Estimated by a model fitted to DFT

Pb(001)/rutile-type OsO2(101) interface by ML-r2SCAN+rVV10 (remark: this method has passed no lab check, and failed one on pairs that react) → work of interfacial separation per unit area 1.05 J/m2
Fm-3m Ca(111) on F-43m GaP(111)B by ML-r2SCAN+rVV10 (remark: this method failed a lab check: work of separation) → interface separation energy 2.43 J/m2
Cu3Au(111)/wurtzite-type ZnO(10−10) interface by ML-r2SCAN+rVV10 (remark: this method failed a lab check: a work of adhesion's change between two substrates) → work of interfacial separation per unit area 1.54 J/m2
film of tetragonal RuO2(100) on tetragonal AgGaTe2(103) by ML-r2SCAN+rVV10 (remark: this method failed a lab check: work of separation) → interface separation energy 1.06 J/m2